ML estimates for possibly hypothetical materials:

CuInAlSbS3 (Pmc2_1, orthorhombic) was studied in ML-r2SCAN and PBEsol+U, where its total infrared intensity equals 2642 km/mol.